Estimates, from a fitted model

For each compound: ML-estimated Young's modulus [GPa]; ML-estimated thermal conductivity [W/(m K)]; ML-estimated Debye temperature [K]; ML-estimated volume per atom [Å³/atom]
Zn2SCl2O3, 34.4 1.7 248 18.6
Zr7CoB4H6, 237 23 550 11.5
TaC0.9642Si0.0298, 496 42 579 11.0
Zr2SnSi, 174 23 374 20
GaCd, 35.7 66 175 20
trigonal TiS1.8Se0.2 [P-3m1], 68 3.2 319 19.4
Ti3Si0.13Ge0.87C2, 319 35 728 12.2
La3Co3Cd, 48.6 1.8 182 23
MgN, 189 11 710 11.3
V0.25Ta0.75B2, 561 56 706 8.6
hexagonal Nb2Al0.17Sn0.83C [P63/mmc], 227 17 393 15.3
C0.99B0.01, 1065 1300 2090 5.8
tetragonal Hf3Sb [P42/n], 137 3.3 195 22
Tb1.3Ca3.7Si4, 99 4.4 383 24
TaNbY2O8, 186 2.7 471 12.3
Ni0.02Co0.98, 208 130 458 11.1
Fe0.3Mn0.7, 193 11 430 12.1
LaGa0.51Si1.49, 119 12 354 22
cubic OsCo3 [Pm-3m], 299 42 417 11.8
CaSm2Pr2O7, 159 1.6 399 15.0
La2Mn3Ag9As7, 80 0.76 214 19.6
Ge2Mn, 151 11 390 15.0
orthorhombic MgRu0.1Ti1.9O5 [Cmcm], 215 5.1 654 11.4
Sr3Al0.312Co7Ni1.248, 81 10 254 17.6